amorphous As46Ti40Y14 oxide by ML-DFT (r2SCAN) (remark: a learned potential made the glass) -> energy of formation -2.57 eV atom⁻¹
a-Si₀.₄₈Ta₀.₃₄Ti₀.₁₈O₂.₁₇ by ML-DFT (r2SCAN) (remark: a learned potential made the glass) -> energy of formation -2.93 eV atom⁻¹